# A fitted model's guesses for known or invented materials (not simulated directly)

1L-PtTe₂ supported on Ni(100) was studied in ML-r2SCAN+rVV10 with HSE06 band edges (remark: this method failed a lab check), where its Schottky barrier Φn equals 0.99 eV. Within ML-RPBE, the (0001) surface plane of Cr₂K₂HAsO₁₀ in P3₂ is found to have a DFT-RPBE adsorption energy E_ads of H of -0.57 eV. amorphous Si₀.₅La₀.₂₇Y₀.₂₃O₁.₇₅ was studied in ML-DFT-r2SCAN (remark: a learned potential made the glass), where its energy of formation equals -3.38 eV atom⁻¹. K2ZnGeO4 in Pca21 was studied in ML-DFT-r2SCAN, where its r2SCAN-calculated ε_inf equals 2.87. Within ML-HSE06 + spin-orbit coupling, the AlP/AlGaP (Al content 56.25%) heterojunction (substrate: GaAs(001)) (remark: this method failed a lab check) is found to have a VBO (AlP − Al₀.₅₆₂₅Ga₀.₄₃₇₅P) of -0.27 eV. the interface between CoSi₃ and a-SiO₂ was studied in ML-DFT-r2SCAN (remark: a learned potential made the glass), where its unrelaxed W_sep equals 0.50 J/m2. Within ML-r2SCAN+rVV10, Ni2GaGe in P21/m is found to have a shear modulus G of 65 GPa. Within an ML model of a dielectric-dependent hybrid + spin-orbit coupling, LaLuO3/PbSnO3 on NdGaO3(001) (remark: this method failed a lab check) is found to have a CBO (PbSnO₃ − LaLuO₃) of -3.34 eV. Within ML-DFT-r2SCAN, intermetallic TiFe₄Ta₈ in I4/mmm is found to have a heat of formation of -0.04 eV atom⁻¹. Within ML-HSE06 + spin-orbit coupling, the In₀.₃₁₂₅Al₀.₆₈₇₅As₀.₃₇₅P₀.₆₂₅/AlGaAs (Al content 93.75%) heterojunction (substrate: InP(001)) (remark: this method failed a lab check) is found to have a CBO (Al₀.₉₃₇₅Ga₀.₀₆₂₅As − In₀.₃₁₂₅Al₀.₆₈₇₅As₀.₃₇₅P₀.₆₂₅) of 0.04 eV. Within ML-DFT-r2SCAN, Cu₃TaS₄ (copper tantalum sulfide) in P-43m is found to have a hole effective mass of 1.05 mₑ. intermetallic Mn₃Pd₆Bi in C2/m was studied in ML-DFT-r2SCAN, where its Drude plasma energy ħΩ_p equals 3.06 eV. The (110) surface plane of BaPr₂PdO₅ (barium praseodymium palladium oxide) in P4/mbm (from the bulk band edges) was studied in ML-DFT-HSE06 (remark: 4f levels left out), where its VBM depth below vacuum equals 3.95 eV. Within ML-DFT-r2SCAN, the (10-12) surface of Zr4SnC3 in P63/mmc is found to have a surface energy of 2.11 J/m2. MnPtO₃ (manganese platinum oxide) in R-3 was studied in ML-r2SCAN+U, where its heat of formation equals -1.26 eV atom⁻¹. Within ML-DFT-r2SCAN, a neutral vacancy on the zinc sublattice in intermetallic VNiZn₂ in I4/mmm (at the Zn-rich extreme) is found to have a ΔEf of 1.38 eV.